- Sb₄Te₃Se₃ (Cm): ML-r²SCAN+rVV10 mean lattice thermal conductivity with one isotope of each element at 300 K by the Boltzmann equation in r2SCAN 1.26 W/(m K)
- LuScP2 (R-3m): ML-DFT-r2SCAN shear modulus 70 GPa